Estimates, from a fitted model

# ML-estimated effective mass of electrons [m₀]; ML-estimated thermal conductivity [W/(cm K)]; ML-estimated characteristic Debye temperature [K]; ML-estimated ε_0; ML-estimated highest Raman-active frequency [meV]
barium nitride | 0.378 0.011 164 34.6 54.4
K2GeTe3 | 0.60 0.0078 140 9.1 30.9
Hf0.0486Zr0.7614Se2 | 0.52 0.026 220 18.8 33.8
Zr2Pb4P2O13 | 0.66 0.014 303 53 137
Cd1.45In1.1Sn0.423Cu0.027O4 | 0.194 0.040 367 15.2 79.9
K3RhI6 | 1.56 0.0062 117 6.6 24.7
germanium antimonide | 0.199 0.18 218 20.5 26.5
BaCrPdF7 | 21.6 0.014 267 6.8 79.4
NaSrP (#194) | 0.308 0.024 332 15.2 29.3
Pb0.6Ba0.4S | 0.394 0.009 194 41.3 29.4
InSb0.83As0.17 | 0.0152 0.055 211 16.5 25.4
Ba2CrInO5 | 0.501 0.023 354 15.1 86.3
F-43m GaSb0.95Si0.05 | 0.0439 0.13 268 16.2 37.6
Hg3Ag2S4 | 0.347 0.0047 139 15.0 43.5
strontium nitride | 0.258 0.024 292 16.7 52.8
Cd2OSe | 0.105 0.037 192 12.0 53.1
Mg3As3In (#62) | 0.218 0.019 276 17.5 37.0
bismuth selenochloride | 0.382 0.010 149 37.4 28.2
Cd5Si2Sb2As4 | 0.078 0.017 212 16.5 45.9
In8As7N | 0.0256 0.072 246 15.4 46.8
HgRbSb | 0.0497 0.012 142 13.6 18.1
HgCs2Te2 | 0.66 0.0049 101 8.0 20.7
Tl0.5K0.5Se | 0.415 0.0073 153 11.5 25.4
CdCr2SiSb3As | 0.361 0.024 246 20.9 46.1
SnIn2Y6S13 | 0.92 0.010 291 19.1 45.6
HgCoK4As2P | 0.93 0.008 186 11.2 49.9
Cd1.15In1.5Bi0.2Sn0.15O4 | 0.288 0.031 351 20.5 80.2
Ba0.1725Cd0.9775Bi1.7Sn0.15O4 | 0.65 0.010 243 32.6 81.7
Li0.25Na0.75I | 0.306 0.009 168 9.1 21.3
Tm2BaO4 | 0.67 0.023 376 17.4 74.7
Ag6As4S9 | 0.71 0.0038 181 17.2 48.8
K0.9Cs0.1ZnSb | 0.124 0.023 213 11.7 26.1